Values estimated by a neural network for known or invented materials:

Crystal; Symmetry; System; Functional; Remark; Result
β-Al0.75Ga1.25O3/β-AlGaO3 on β-AlIn0.25Ga0.75O3(001); -; -; an ML model of a dielectric-dependent hybrid + SOC; this method failed a lab check; conduction band offset E_c(second layer) − E_c(first layer) 0.3 eV
BiIrTe; P213; -; ML-r2SCAN; -; effective mass of holes 0.29 m_e
non-crystalline aluminum tellurium oxide (Te/(Al+Te) = 0.37); -; -; ML-r2SCAN; a learned potential made the glass; energy of formation per atom -2.4 eV per atom
KRh₄Sb₁₂; No. 204; -; ML-r2SCAN; -; predicted electronic band gap 0.0 eV
Ba₃SnTe₄; No. 25; tellurium-site vacancy, in the growth that favours it most; ML-r2SCAN+rVV10 with HSE06 band edges; further charges may be stable; defect formation enthalpy with the Fermi energy at midgap 1.8 eV
Rh(001) on MoB(110) (α-MoB structure); -; -; ML-r2SCAN+rVV10; this method failed a lab check; separation work 4.8 J/m2
ZrSb; P213; -; ML-r2SCAN; -; room-temperature resistivity 21 μΩ·cm
β-(AlₓGa₁₋ₓ)₂O₃ (x = 0.625)/β-(AlₓGa₁₋ₓ)₂O₃ (x = 0.25) heterojunction, pseudomorphic on β-In₀.₅Ga₁.₅O₃(001); -; -; an ML model of a dielectric-dependent hybrid + SOC; this method failed a lab check; valence band offset E_v(first layer) − E_v(second layer) -0.2 eV
Im-3m Nb(110) on F-43m BP(110); -; -; ML-r2SCAN+rVV10 with HSE06 band edges; this method failed a lab check; E_c − E_F at the interface 1.0 eV
non-crystalline ZrBON (21.4 at.% Zr, 18.2 at.% B, 41.1 at.% O and 19.3 at.% N); -; -; ML-r2SCAN+rVV10; a learned potential made the glass; gravimetric density 4.4 g/cm3
ordered Cd₀.₅Zn₀.₅Te(112̄0) surface; No. 156; from the bulk band edges; ML-r2SCAN+rVV10; -; IP 5.4 eV
CsRb3Mg4Bi3As; P-1; -; ML-r2SCAN+rVV10; -; effective mass of holes 1.0 m_e